orthorhombic CoLiSi (Pnma)
functional: ML-r2SCAN
modulus of rigidity (G): 62 GPa